At the ML-HSE06 with spin–orbit coupling level, MgS0.625Te0.375/Al0.5Ga0.5As on InP(001) (remark: this method failed a lab check) shows a VBM of MgS₀.₆₂₅Te₀.₃₇₅ relative to Al₀.₅Ga₀.₅As of -0.89 eV.

According to ML-r2SCAN+rVV10, NaCsO (space group Pn-3m) has an estimated bandgap energy of 2.28 eV.

At the ML-r2SCAN with HSE06 band edges level, N on O's site in Ca2Pt3O8 (space group R-3m) (remark: further charges may be stable) shows an acceptor ionization energy (0/−1) of 1.68 eV.

At the ML-HSE06 with spin–orbit coupling level, AlAs/HgₓMg₁₋ₓS (x = 0.3125), strained to InP (001) (remark: this method failed a lab check) shows a CBM of Hg₀.₃₁₂₅Mg₀.₆₈₇₅S relative to AlAs of -0.50 eV.

At the ML-r2SCAN+rVV10 level, Mg3ZnAs8Se16 (space group Pnnm) shows an E_f of -0.42 eV per atom.

According to ML-r2SCAN meta-GGA, VCuIn (space group F-43m) has a plasma energy ħω_p of 2.68 eV.

According to ML-r2SCAN meta-GGA, Cu₂Fe₅₂Ga₃Mn₃ (space group Pm-3m) has a plasma energy ħω_p of 3.97 eV.

According to ML-r2SCAN meta-GGA, TaAuS₃ (1 0 0) (space group Pnma) has a surface energy σ of 0.14 J/m2.

At the ML-r2SCAN with HSE06's shift level, amorphous Al93Si7 oxynitride with 20% N (remark: a learned potential made the glass; this method failed a lab check) shows an estimated optical gap E_opt from Tauc extrapolation of 4.94 eV.

According to ML-DFT (PBEsol), Ni₂Ge (dinickel germanide) (space group Fm-3m) has a K_0 of 184 GPa.

At the ML-r2SCAN+rVV10 level, hexagonal MoS₂(0001) covered by fcc Cu(100) (remark: this method failed a lab check) shows a work of separation of 1.06 J/m2.

At the ML-r2SCAN+rVV10 level, Au(001) on Ta2O5(111) (B-type pentoxide structure) (remark: this method failed a lab check) shows a work of separation of 0.62 J/m2.

According to ML-r2SCAN meta-GGA, Pb and Zn on each other's sites in Sr2Zn8PdPb2O23 (space group P2) (charge: 0) has an E_f (close antisite pair) of 0.66 eV.

At the ML-r2SCAN+rVV10 level, Mn₄Sc₃K₅Te₁₁ (space group Ibam) (absolute temperature 300 K) shows a k_L (no isotope scattering) of 0.61 W/(m K).

According to ML-r2SCAN+rVV10, Fm-3m Ar(111) on P-3m1 PtS2(0001) (remark: this method failed a lab check) has a work of separation of 0.17 J/m2.

At the ML-r2SCAN meta-GGA level, a neutral La-site vacancy (V_La) in LaOCl (lanthanum oxychloride) (space group P4/nmm) (La-rich limit) shows a defect formation enthalpy ΔH_f of 13.78 eV.

At the ML-r2SCAN meta-GGA level, the ZrO₂/Bi₃Ir interface (remark: a learned potential made the glass; this method failed a lab check) shows a Φ_m,eff of 4.30 eV.

According to ML-r2SCAN+rVV10, RbF₃·H₂O (1 0 0) (space group C2/m) has a VBM depth below vacuum of 7.69 eV.

At the ML-r2SCAN+rVV10 level, La8Nb7VO32 (space group P2) shows a K_0 of 125 GPa.

At the ML-r2SCAN+rVV10 level, TlUSe2F (space group P21/m) shows a K_0 of 31.3 GPa.

At the ML-r2SCAN meta-GGA level, W–Mo–Fe–Si glass (39 at.% W, 16 at.% Mo, 8 at.% Fe and 37 at.% Si) (remark: a learned potential made the glass) shows a mass density of 11.75 g/cm³.

At the ML-r2SCAN+rVV10 level, bilayer VTe₂I₂ (remark: this method failed a lab check) shows a work of separation of 0.236 J/m2.

According to ML-r2SCAN meta-GGA, a neutral O-site vacancy (v_O) in VMg₆O₈ (space group Fm-3m) (O-rich limit) has a defect formation enthalpy ΔH_f of 5.76 eV.

According to ML-RPBE, the (001) surface of Hf2Co2Si3Al7 (space group Cmm2) has a CO adsorption energy (RPBE) of -1.27 eV.

According to ML-r2SCAN meta-GGA, CdSrF₄ (space group I4₁/a) has an isotropic average of the lattice thermal conductivity tensor at 300 K without isotopic disorder (phonon Boltzmann equation, r2SCAN meta-GGA) of 1.64 W/(m K).

According to ML-r2SCAN with HSE06's shift, amorphous Ge–Sb–Te–S (23 at.% Ge, 39 at.% Sb, 17 at.% Te and 21 at.% S) (remark: a learned potential made the glass; this method failed a lab check) has an estimated optical gap E_opt from Tauc extrapolation of 0.41 eV.

According to ML-r2SCAN and r2SCAN+rVV10, LaP₅ (lanthanum pentaphosphide) (space group P1) has an ε(0) of 16.4.

At the ML-HSE06 hybrid DFT level, VNiKO₄ (space group R-3) shows a high-frequency dielectric constant of 3.43.

According to an ML model of the study of a defect (r2SCAN, against HSE06's band edges), interstitial H (Hᵢ) in W₅Y₁₄O₃₆ (space group P1) (remark: further charges may be stable) has a defect formation energy for a midgap Fermi level, minimized over the allowed atomic chemical potentials of 0.02 eV.

According to ML-r2SCAN+rVV10 with HSE06 band edges, Cr incorporated on the Y sublattice (Cr_Y) in YCsS₂ (space group R-3m) (optimal growth conditions for forming the defect) (remark: further charges may be stable) has a midgap formation energy of 0.98 eV.

At the ML-r2SCAN meta-GGA level, Ca6In7Ag6Sn2Ru3 (space group R3) shows an E_f of -0.32 eV per atom.

At the ML-HSE06 with spin–orbit coupling level, AlAs0.875Sb0.125/Si0.6875Ge0.21875Sn0.09375 on GaAs(001) (remark: this method failed a lab check) shows a CBM of Si₀.₆₈₇₅Ge₀.₂₁₈₇₅Sn₀.₀₉₃₇₅ relative to AlAs₀.₈₇₅Sb₀.₁₂₅ of -0.20 eV.